crystal	space group	system	theory	remark	E_f(q = +1, E_F = E_VBM) [eV]
SrSiSbP	Cc	Zn_Sr, at the defect's most favorable μ limit	ML-r2SCAN with HSE06 band edges	further charges may be stable	1.87
K3AlF6	Fm-3m	interstitial K, in the growth that favours it most	ML-r2SCAN with HSE06 band edges	further charges may be stable	-4.18
Cu₂CdSiTe₄	I-42m	In_Cd, at the defect's most favorable μ limit	ML-r2SCAN+rVV10 with HSE06 band edges	further charges may be stable	0.02
K₃As (potassium arsenide)	Fm-3m	Sn_As, at the defect's most favorable μ limit	ML-r2SCAN+rVV10 with HSE06 band edges	further charges may be stable	0.01
GaGeO₃	P-31m	S_O, at the defect's most favorable μ limit	ML-r2SCAN with HSE06 band edges	further charges may be stable	0.45
Ba2SrTeO6	R-3	F on O's site, in the growth that favours it most	ML-r2SCAN with HSE06 band edges	further charges may be stable	-1.82
strontium gallium tantalum oxide (SrGaTaO₅)	C2/c	Fe_Ta, at the defect's most favorable μ limit	ML-r2SCAN with HSE06 band edges	further charges may be stable	1.20
Ba3Sb4O	P21/c	interstitial O, in the growth that favours it most	ML-r2SCAN with HSE06 band edges	further charges may be stable	1.35
calcium bismuth nitride (Ca₃BiN)	Pm-3m	Se_N, at the defect's most favorable μ limit	ML-r2SCAN with HSE06 band edges	further charges may be stable	0.63
calcium beryllium selenide (CaBeSe₂)	Pna2₁	Se_Ca, at the defect's most favorable μ limit	ML-r2SCAN with HSE06 band edges	further charges may be stable	0.60
BaNbSbO6	P-31c	V on Nb's site, in the growth that favours it most	ML-r2SCAN with HSE06 band edges	further charges may be stable	-0.52
Ca₂Al₂O₅ (dicalcium aluminate)	Fmmm	S_O, at the defect's most favorable μ limit	ML-r2SCAN with HSE06 band edges	further charges may be stable	1.12
Ga₂S₃ (gallium sesquisulfide)	P6₁	Hᵢ, at the defect's most favorable μ limit	ML-r2SCAN with HSE06 band edges	further charges may be stable	-0.34
indium tin oxide (In₄Sn₃O₁₂)	P1	Hᵢ, at the defect's most favorable μ limit	ML-r2SCAN with HSE06 band edges	further charges may be stable	-2.16
GaSb (gallium antimonide)	F-43m	Si_Ga, at the defect's most favorable μ limit	ML-r2SCAN+rVV10 with HSE06 band edges	further charges may be stable	0.28
FeSi4As4	P1	O on As's site, in the growth that favours it most	ML-r2SCAN with HSE06 band edges	further charges may be stable	1.47
CsAlO₂ (cesium aluminate)	Fd-3m	Alᵢ, at the defect's most favorable μ limit	ML-r2SCAN with HSE06 band edges	further charges may be stable	1.25
Cd₃(AsO₄)₂ (cadmium arsenate)	P2₁/c	N_O, at the defect's most favorable μ limit	ML-r2SCAN with HSE06 band edges	further charges may be stable	2.43
CuGa₃As₂Se₂	P-4m2	F_Se, at the defect's most favorable μ limit	ML-r2SCAN with HSE06 band edges	further charges may be stable	1.25
BaZnAsF	P4/nmm	Hf on Ba's site, in the growth that favours it most	ML-r2SCAN with HSE06 band edges	further charges may be stable	1.41
CdV₂O₆ (cadmium metavanadate)	C2/m	N_O, at the defect's most favorable μ limit	ML-r2SCAN with HSE06 band edges	further charges may be stable	2.48
Cs5BiMo4O16	C2/c	Sn on Bi's site, in the growth that favours it most	ML-r2SCAN with HSE06 band edges	further charges may be stable	-2.41
MgGeO3	Pbca	F on O's site, in the growth that favours it most	ML-r2SCAN with HSE06 band edges	further charges may be stable	-2.26
AlTaO₄ (aluminium tantalate)	P2₁/c	W_Ta, at the defect's most favorable μ limit	ML-r2SCAN with HSE06 band edges	further charges may be stable	-2.37